# Predictions of a model fitted to DFT for real and hypothetical materials (not simulated directly)

With ML-r2SCAN, we obtain for Sr3NiAg3BRh2 (P4/mmm) a bulk modulus of 67 GPa.

Calculations on WVTe4 (Pmn2_1) with ML-r2SCAN yield a bulk modulus of 30.0 GPa.

With ML-r2SCAN, we obtain for Ni13Pd8Si2B6 (Fm-3m) a bulk modulus of 226 GPa.

Calculations on AgAl7O14F8 (Cm) with ML-r2SCAN yield a bulk modulus of 113 GPa.

Calculations on NiHf5Sb3 (P6_3/mcm) with ML-r2SCAN yield a bulk modulus of 134 GPa.

With ML-r2SCAN, we obtain for manganese(II) chloride (MnCl2) (P-3m1) a bulk modulus of 16.0 GPa.

Calculations on IrCuTe (P-3m1) with ML-r²SCAN+D4 yield a bulk modulus of 61 GPa.

With ML-r2SCAN, we obtain for LaSiSbO6 (P2/c) a bulk modulus of 150 GPa.

Calculations on ZrGa2Re2Si3 (Pna21) with ML-r²SCAN+rVV10 yield a bulk modulus of 190 GPa.

With ML-r²SCAN+rVV10, we obtain for Mg8Ca3Li3 (Immm) a bulk modulus of 27.9 GPa.

With ML-r²SCAN+rVV10, we obtain for CuSr2Ge2 (C2/m) a bulk modulus of 49.3 GPa.

With ML-r²SCAN+U, we obtain for Sr11BCu6W6O36 (P1) a bulk modulus of 129 GPa.

With ML-r2SCAN, we obtain for Pd2CsAs2 (I4/mmm) a bulk modulus of 34.7 GPa.

Calculations on Sr7GaSi6Ag3Sn5Au3 (P4mm) with ML-r2SCAN yield a bulk modulus of 59 GPa.

Calculations on Ni5La12Sb (Immm) with ML-r2SCAN yield a bulk modulus of 38.6 GPa.

Calculations on TlRbI4 (P2_1/c) with ML-r²SCAN+rVV10 yield a bulk modulus of 10.7 GPa.

With ML-r²SCAN+rVV10, we obtain for ordered MnBr1.6Cl0.4 (Pc) a bulk modulus of 26.7 GPa.

With ML-r2SCAN, we obtain for V5Mn4Rh (P4/mmm) a bulk modulus of 105 GPa.

Calculations on La2CdSe4 (Fd-3m) with ML-r²SCAN+D4 yield a bulk modulus of 50.9 GPa.

Calculations on Cu2ScMg2CaSi (R-3m) with ML-r2SCAN yield a bulk modulus of 59 GPa.

Calculations on Mn2HfGa (Fm-3m) with ML-r2SCAN yield a bulk modulus of 96 GPa.

With ML-r2SCAN, we obtain for NiRuHf (P-62m) a bulk modulus of 215 GPa.

With ML-r2SCAN, we obtain for InK5F8 (C2/m) a bulk modulus of 32.8 GPa.

Calculations on MnMgHfSe4 (P4_332) with ML-r²SCAN+rVV10 yield a bulk modulus of 59 GPa.